Machine-learning estimates, not calculations

With ML-estimated r2SCAN+rVV10, we obtain for Fd-3m ScNi2(111) on I-42m Cu2CdGeSe4(001) (remark: this method failed a lab check: work of separation) a W_sep of 2.6 J/m2. Calculations on TiB(210) covered by Mo(100) with ML-estimated r2SCAN+rVV10 yield a W_sep of 5.5 J/m2. Calculations on 4H SiC(0001)A on Fm-3m SnF3(111) with ML-estimated r2SCAN+rVV10 yield a W_sep of 2.6 J/m2. With ML-estimated r2SCAN+rVV10, we obtain for YNiBi(110) covered by Hf5Ge3(10-10) (remark: this method failed a lab check: work of separation) a W_sep of 2.7 J/m2. Calculations on an Y(0001)/TaN-terminated TaN(0001) (ε-TaN type) stack with ML-estimated r2SCAN+rVV10 (remark: this method has passed no lab check, and failed one on pairs that react) yield a W_sep of 4.2 J/m2. Calculations on HgCdO2(010) covered by VB2(10-12) with ML-estimated r2SCAN+rVV10 (remark: this method failed a lab check: work of separation) yield a W_sep of 3.2 J/m2. Calculations on Ca(001) on Ta2Si(112) (CuAl2 structure) with ML-estimated r2SCAN+rVV10 (remark: this method has passed no lab check, and failed one on pairs that react) yield a W_sep of 2.2 J/m2. With ML-estimated r2SCAN+rVV10, we obtain for I41/amd SrCu2O2(100) on Cm AlGa3N4(010) [wurtzite (11-20)] a W_sep of 2.1 J/m2. Calculations on NbO(100) covered by NdZn(100) with ML-estimated r2SCAN+rVV10 yield a W_sep of 2.9 J/m2. Calculations on YSb(100) covered by Pd13Te3(100) with ML-estimated r2SCAN+rVV10 yield a W_sep of 2.5 J/m2. Calculations on Ca2Sn(100) covered by TmTl(111) with ML-estimated r2SCAN+rVV10 (remark: this method failed a lab check: work of separation) yield a W_sep of 1.5 J/m2. With ML-estimated r2SCAN+rVV10, we obtain for Rb2Te(111) covered by PrH2(111) (remark: this method failed a lab check: work of separation) a W_sep of 0.2 J/m2. Calculations on SnSe(100) (Pnma) covered by NaBiO3(0001) with ML-estimated r2SCAN+rVV10 yield a W_sep of 0.4 J/m2. Calculations on HfSi(210) covered by Nb5Si3(100) with ML-estimated r2SCAN+rVV10 yield a W_sep of 3.8 J/m2. With ML-estimated r2SCAN+rVV10, we obtain for CuZn(110) on ZrO2(110) (polar orthorhombic hafnia structure) (remark: this method failed a lab check: a work of adhesion's change between two substrates) a W_sep of 1.3 J/m2. Calculations on SrTa2O6(100) covered by ZrSi2(021) with ML-estimated r2SCAN+rVV10 (remark: this method failed a lab check: work of separation) yield a W_sep of 0.9 J/m2. With ML-estimated r2SCAN+rVV10, we obtain for P6/mmm TaB2(10-11) on Fd-3m La2Zr2O7(110) (remark: this method failed a lab check: work of separation) a W_sep of 0.8 J/m2. Calculations on Cs2Se3(110) covered by AgAlSe2(101) with ML-estimated r2SCAN+rVV10 yield a W_sep of 0.5 J/m2. With ML-estimated r2SCAN+rVV10, we obtain for Ag(111) on MgB-ended MgB2(10−14) (aluminium diboride structure) (remark: this method has passed no lab check, and failed one on pairs that react) a W_sep of 2 J/m2. With ML-estimated r2SCAN+rVV10, we obtain for Pm-3m PrCd(111) on Fm-3m Na2O(110) (remark: this method failed a lab check: work of separation) a W_sep of 1.4 J/m2. With ML-estimated r2SCAN+rVV10, we obtain for VRh3(111) covered by YIr2(111) a W_sep of 4.1 J/m2. With ML-estimated r2SCAN+rVV10, we obtain for Nb3Te4(10-10) covered by Bi4Se3(0001) a W_sep of 0.8 J/m2. Calculations on Co(0001) on Na2O(110) (antifluorite structure) with ML-estimated r2SCAN+rVV10 (remark: this method failed a lab check: a work of adhesion's change between two substrates) yield a W_sep of 1.2 J/m2. Calculations on P4/mmm CuAu(110) on I4/m Nb21S8(100) with ML-estimated r2SCAN+rVV10 yield a W_sep of 2.8 J/m2.